{"formula": "WIr on AlSb(001)", "xc": "ML-r²SCAN with HSE06 band edges", "remark": "this method failed a lab check", "Ec − EF at the interface [eV]": 1.03}
{"formula": "hafnium digermanide/gallium nitride (0001)", "xc": "ML-r²SCAN with HSE06 band edges", "remark": "this method failed a lab check", "Ec − EF at the interface [eV]": 0.43}
{"formula": "Pd2Ga/silicon(110), with Te segregated at the interface", "xc": "ML-r²SCAN with HSE06 band edges", "remark": "this method failed a lab check", "Ec − EF at the interface [eV]": 0.38}
{"formula": "molybdenum mononitride/silicon(100)", "xc": "ML-r²SCAN with HSE06 band edges", "remark": "this method failed a lab check", "Ec − EF at the interface [eV]": 0.50}
{"formula": "TaSn2/4H-SiC(0001)", "xc": "ML-r²SCAN with HSE06 band edges", "remark": "this method failed a lab check", "Ec − EF at the interface [eV]": 0.91}
{"formula": "Ca5Au2/AlGaN2(0001)", "xc": "ML-r²SCAN with HSE06 band edges", "remark": "this method failed a lab check", "Ec − EF at the interface [eV]": 1.19}
{"formula": "palladium diarsenide/gallium nitride (0001)", "xc": "ML-r²SCAN with HSE06 band edges", "remark": "this method failed a lab check", "Ec − EF at the interface [eV]": 0.72}
{"formula": "PtGe on 4H-SiC(000-1)", "xc": "ML-r²SCAN with HSE06 band edges", "remark": "this method failed a lab check", "Ec − EF at the interface [eV]": 1.16}
{"formula": "TaPt3/InAlAs2(110)", "xc": "ML-r²SCAN with HSE06 band edges", "remark": "this method failed a lab check", "Ec − EF at the interface [eV]": 0.54}
{"formula": "palladium monogermanide/zinc oxide (000-1)", "xc": "ML-r²SCAN with HSE06 band edges", "remark": "this method failed a lab check", "Ec − EF at the interface [eV]": 0.24}
{"formula": "hafnium carbide/3C-SiC(110)", "xc": "ML-r²SCAN with HSE06 band edges", "remark": "this method failed a lab check", "Ec − EF at the interface [eV]": 0.37}
{"formula": "zirconium carbide/zinc oxide (000-1)", "xc": "ML-r²SCAN with HSE06 band edges", "remark": "this method failed a lab check", "Ec − EF at the interface [eV]": 0.07}